Within ML-r²SCAN+rVV10, I41/amd YVO4(100) on P4/mmm TiAl(101) (remark: this method failed a lab check) is found to have a work of separation of 1.9 J m-2. Within ML-r²SCAN+rVV10, a Rh(110) [Fm-3m]/Cu(100) [Fm-3m] junction, coincidence cell 4 (remark: this method failed a lab check) is found to have a work of separation of 3.9 J m-2. Within ML-r²SCAN+rVV10, a Ba2SnO4(001) [I4/mmm]/CuAlTe2(110) [I-42d] junction (remark: this method failed a lab check) is found to have a work of separation of 0.6 J m-2. R-3m Pt3Te4(0001) on Pm-3m TlPbF3(100) was studied in ML-r²SCAN+rVV10 (remark: this method failed a lab check), where its work of separation equals 0.3 J m-2. Within ML-r²SCAN+rVV10, an AlTi4N3(0001) [P63/mmc]/CuAl(11-2) [C2/m] junction (remark: this method failed a lab check) is found to have a work of separation of 4.0 J m-2. Within ML-r²SCAN+rVV10, Pmmn TaNi3(010) on Fm-3m TiN(100) (remark: this method failed a lab check) is found to have a work of separation of 3.1 J m-2. Within ML-r²SCAN+rVV10, a Pd7Se2(001) [P21/c]/Sm2O2Te(103) [I4/mmm] junction, coincidence cell 2 (remark: this method failed a lab check) is found to have a work of separation of 1.5 J m-2. Within ML-r²SCAN+rVV10, a BaTiO3(110) [P4mm]/Mo(100) [Im-3m] junction, coincidence cell 2 (remark: this method failed a lab check) is found to have a work of separation of 2.1 J m-2. Within ML-r²SCAN+rVV10, a PrCd(100) [Pm-3m]/Bi2Ir2O7(111) [Fd-3m] junction (remark: this method failed a lab check) is found to have a work of separation of 4.7 J m-2. Within ML-r²SCAN+rVV10, a Cu(111) [Fm-3m]/AlSb(110) [F-43m] junction (remark: this method failed a lab check) is found to have a work of separation of 1.7 J m-2. Within ML-r²SCAN+rVV10, a HfIr3(100) [Pm-3m]/Sr2Nb5O9(001) [P4/mmm] junction (remark: this method failed a lab check) is found to have a work of separation of 2.7 J m-2. a Sb2S3(101) [Pnma]/CdSiAs2(110) [I-42d] junction was studied in ML-r²SCAN+rVV10 (remark: this method failed a lab check), where its work of separation equals 0.4 J m-2. a PtSe2(0001) [P-3m1]/KNdS2(10-14) [R-3m] junction was studied in ML-r²SCAN+rVV10 (remark: this method failed a lab check), where its work of separation equals 0.4 J m-2. Within ML-r²SCAN+rVV10, a SrZn2As2(0001) [P-3m1]/Ag3Sn(100) [Pmmn] junction (remark: this method failed a lab check) is found to have a work of separation of 1.1 J m-2. Within ML-r²SCAN+rVV10, a TaSi2(10-10) [P6422]/TlI(111) [Cmcm] junction (remark: this method failed a lab check) is found to have a work of separation of 1.1 J m-2. Within ML-r²SCAN+rVV10, F-43m ZnTe(111)A on Pm-3m TbHg(110) (remark: this method failed a lab check) is found to have a work of separation of 1.4 J m-2.